Estimated by a model fitted to DFT

compound	space group	system	method	binding energy (positive if they attract) (between neutral defects) [eV]
α-quartz SiO2	P3_221	beryllium in an interstitial position adjacent to iron in an interstitial position	ML-hybrid DFT (HSE06)	0.6